Machine-learning estimates, not calculations

According to estimated HSE06, a carbon atom at an interstitial site beside arsenic in place of one zinc atom in zinc-blende ZnTe has a binding energy (positive if they attract) (As_Zn(0) + C_i(0) → As_Zn–C_i(0)) of 0.97 eV.
According to ML-estimated HSE06, the C_Si-Ca_Si pair in α-quartz SiO2 (remark: shallow levels aren't counted) has a transition level above valence band (-1/-2) of 3.45 eV.